Machine-learning estimates, not calculations

* Cmce KO(110) on F-43m AlAs(110): ML-estimated r²SCAN+rVV10 W_sep 0.86 J m-2
* V8N(100) deposited on Mo3B2(100): ML-estimated r²SCAN+rVV10 W_sep 5.73 J m-2
* Zr9S2(101) deposited on Pb(110): ML-estimated r²SCAN+rVV10 W_sep 2.43 J m-2
* P4mm PbTiO3(100) on P4/nmm LaSF(101): ML-estimated r²SCAN+rVV10 W_sep 1.27 J m-2
* YPt2(100) deposited on LaMg3(110): ML-estimated r²SCAN+rVV10 W_sep 2.66 J m-2
* Cu3Sn(021) deposited on SrS(100): ML-estimated r²SCAN+rVV10 (remark: this method failed a lab check: work of separation) W_sep 0.88 J m-2
* Pm-3m BaMoO3(111) on P63/mmc V2GaC(0001): ML-estimated r²SCAN+rVV10 W_sep 2.78 J m-2
* Au(001) bonded to LaPO4(010): ML-estimated r²SCAN+rVV10 (remark: this method failed a lab check: a work of adhesion's change between two substrates) W_sep 0.55 J m-2